Properties predicted by machine learning for known or invented materials.

LiCeB9 [C2/m]; ML-r²SCAN; bulk resistivity at room temperature 37 uOhm cm
orthorhombic Ni7Te24Mo [Pmc21, no. 26]; ML-r²SCAN; bulk resistivity at room temperature 111 uOhm cm